Machine-learning estimates (not simulated directly)

amorphous Ge81Ni14Sr5 oxide
functional: ML-r2SCAN with HSE06's shift
remark: a learned potential made the glass; this method failed a lab check
estimated optical gap E_opt from Tauc extrapolation: 4.40 eV

Hf₀.₆₇Al₀.₁₇La₀.₁₆O₁.₆₂₃N₀.₁₄₁ glass
functional: ML-r2SCAN with HSE06's shift
remark: a learned potential made the glass; this method failed a lab check
estimated optical gap E_opt from Tauc extrapolation: 4.56 eV

amorphous Si42Nb37Hf21 oxynitride with 39% N
functional: ML-r2SCAN with HSE06's shift
remark: a learned potential made the glass; this method failed a lab check
estimated optical gap E_opt from Tauc extrapolation: 3.33 eV

Si₀.₆₁Mg₀.₃₉O₀.₉₉₈N₀.₄₀₈ glass
functional: ML-r2SCAN with HSE06's shift
remark: a learned potential made the glass; this method failed a lab check
estimated optical gap E_opt from Tauc extrapolation: 5.26 eV

amorphous Si79Al21 oxynitride with 8% N
functional: ML-r2SCAN with HSE06's shift
remark: a learned potential made the glass; this method failed a lab check
estimated optical gap E_opt from Tauc extrapolation: 6.43 eV

47.1Bi₂O₃·52.9ZrO₂ glass
functional: ML-r2SCAN with HSE06's shift
remark: a learned potential made the glass; this method failed a lab check
estimated optical gap E_opt from Tauc extrapolation: 3.37 eV

83SnO₂·11WO₃·6ZnO glass
functional: ML-r2SCAN with HSE06's shift
remark: a learned potential made the glass; this method failed a lab check
estimated optical gap E_opt from Tauc extrapolation: 2.85 eV

amorphous La52Cu48 oxynitride with 45% N
functional: ML-r2SCAN with HSE06's shift
remark: a learned potential made the glass; this method failed a lab check
estimated optical gap E_opt from Tauc extrapolation: 2.69 eV